Provenance: each value below was estimated by a machine-learned model emulating the named method, and none was calculated or measured. Some random noise has been added.

Within the surrogate r2SCAN approximation, the segregation energy for Se at a site normally held by Ge at the buried interface of Pt5Ga3-covered Ge(001) (remark: an idealized interface) takes the value -1.96 eV.
For a system consisting of substitutional In at the buried interface of Mo-covered SiGe(001) (remark: an idealized interface), the surrogate r2SCAN best-site segregation energy (interface minus semiconductor interior) is -1.2 eV.
Using surrogate r2SCAN, we find that the segregation energy for the B_Si substitutional defect at the plane of contact between Ti2N (relaxed from COD 1100031) and Si(001) (remark: an idealized interface) is -0.6 eV.
In the case of As occupying one Si site at the ZrNi3 (relaxed from COD 1523228)/Si(001) interface (remark: an idealized interface), the segregation energy from surrogate r2SCAN is -0.5 eV.
The bulk-to-interface transfer energy (dopant energy at the best interface site minus that in the semiconductor) for the Hf5Ga3/Si(001) interface with C at a site normally held by Si (remark: an idealized interface), according to surrogate r2SCAN, is -1.9 eV.
Estimated segregation energy (energy change on moving the dopant from inside the semiconductor to its most stable interface site) for an extra Cr atom between lattice sites sitting between the PdGa5 film and the Si(001) surface (remark: an idealized interface) (surrogate r2SCAN): -1.1 eV.
